Estimated by a model fitted to DFT

With ML-predicted r2SCAN+rVV10, we obtain for TiAl(110) (P4/mmm) on an YNi2(110) (Fd-3m) substrate a work of separation of 3.46 J m⁻². With ML-predicted r2SCAN+rVV10, we obtain for I4/mmm Ca4P2O(001) on P42/mnm ZnF2(100) a work of separation of 1.44 J m⁻². With ML-predicted r2SCAN+rVV10, we obtain for Mo3Te4(10-11) (R-3) on a ScB12(110) (Fm-3m) substrate a work of separation of 1.35 J m⁻². Calculations on NbP(001) (I41md) on a CdP2(100) (Pna21) substrate with ML-predicted r2SCAN+rVV10 (remark: this method failed a lab check: work of separation) yield a work of separation of 2.45 J m⁻². With ML-predicted r2SCAN+rVV10, we obtain for P63/mmc BaAgSb(10-10) on Pnma BiCuS2(001) a work of separation of 0.81 J m⁻². With ML-predicted r2SCAN+rVV10, we obtain for Ba3GeO(010) (Pnma) on a LiCl(100) (Fm-3m) substrate a work of separation of 0.54 J m⁻². With ML-predicted r2SCAN+rVV10, we obtain for YB2(11-20) (P6/mmm) on a Ta2B(001) (I4/mcm) substrate a work of separation of 3.63 J m⁻². Calculations on ThN(111) (Fm-3m) on a Mo5Si3(101) (I4/mcm) substrate with ML-predicted r2SCAN+rVV10 yield a work of separation of 3.5 J m⁻². Calculations on Fd-3m LuRh2(100) on P-62m TaN(10-11) with ML-predicted r2SCAN+rVV10 yield a work of separation of 3.43 J m⁻². With ML-predicted r2SCAN+rVV10, we obtain for NdScO3(100) (Pnma) on a Sr2Ta2O7(010) (Cmcm) substrate a work of separation of 1.29 J m⁻². With ML-predicted r2SCAN+rVV10, we obtain for ZnS(100) (F-43m) on a K2SiF6(110) (Fm-3m) substrate a work of separation of 0.32 J m⁻². With ML-predicted r2SCAN+rVV10, we obtain for InGaP2(100) (P-4m2) [zincblende (110)] on a ZnSe(110) (F-43m) substrate a work of separation of 1.44 J m⁻². Calculations on ScGe2(010) (Cmcm) on a Nb3Te(110) (Pm-3n) substrate with ML-predicted r2SCAN+rVV10 yield a work of separation of 4.42 J m⁻². Calculations on VTc(110) (Pm-3m) on a Ge2Sb2Te5(0001) (P-3m1) substrate with ML-predicted r2SCAN+rVV10 (remark: this method failed a lab check: work of separation) yield a work of separation of 1.88 J m⁻². Calculations on LiTl(100) (Pm-3m) on a LaTe(100) (Fm-3m) substrate with ML-predicted r2SCAN+rVV10 yield a work of separation of 0.9 J m⁻². With ML-predicted r2SCAN+rVV10, we obtain for Zr3Te(101) (I-4) on an AgScO2(0001) (R-3m) substrate (remark: this method failed a lab check: work of separation) a work of separation of 3.18 J m⁻². With ML-predicted r2SCAN+rVV10, we obtain for Fe3C(010) (Pnma) on a ZnSnAs2(110) (I-42d) substrate (remark: this method failed a lab check: work of separation) a work of separation of 2.44 J m⁻². With ML-predicted r2SCAN+rVV10, we obtain for Fm-3m HfC(100) on Cmcm HfSi2(010) a work of separation of 2.78 J m⁻². With ML-predicted r2SCAN+rVV10, we obtain for HfSi(110) (Pnma) on a Ba4As2O(001) (I4/mmm) substrate (remark: this method failed a lab check: work of separation) a work of separation of 1.32 J m⁻². With ML-predicted r2SCAN+rVV10, we obtain for MoO3(100) (Pnma) on a CaGeN2(110) (I-42d) substrate a work of separation of 0.81 J m⁻². With ML-predicted r2SCAN+rVV10, we obtain for I4/mcm Nb5Ge3(110) on Pnnm RuP2(010) (remark: this method failed a lab check: work of separation) a work of separation of 3.48 J m⁻². With ML-predicted r2SCAN+rVV10, we obtain for CdTe(110) (F-43m) on a BaH2(011) (Pnma) substrate a work of separation of 0.96 J m⁻². With ML-predicted r2SCAN+rVV10, we obtain for CoSi2(110) (Fm-3m) on a Ti3O(10-10) (P-31c) substrate a work of separation of 3.59 J m⁻². With ML-predicted r2SCAN+rVV10, we obtain for Mo(110) on V2C(111) (ζ-Fe2N structure) (remark: this method has passed no lab check, and failed one on pairs that react) a work of separation of 4.52 J m⁻².